Crystal & Space group & Case & Functional & Remark & Result \\
\hline
Sb(0001)/V(100) interface & - & - & ML-r²SCAN+rVV10 & this method failed a lab check & work of separation 2.62 J/m² \\
Ca$_3$MgO$_4$ (calcium magnesium oxide) & Cmmm & $\mathrm{Al_{Mg}}$ center, growth conditions giving the lowest defect formation energy & ML-r²SCAN with HSE06 band edges & further charges may be stable & formation energy with Fermi level in mid gap -0.16 eV \\
Fd-3m TiW(111) [bcc (111)] on I4/mcm BaTe2(101) & - & - & ML-r²SCAN+rVV10 & this method failed a lab check & work of separation 2.94 J/m² \\
Na9Bi3PbS14 & C2/c & (001) surface & ML-DFT-r2SCAN & - & surface energy 0.30 J/m² \\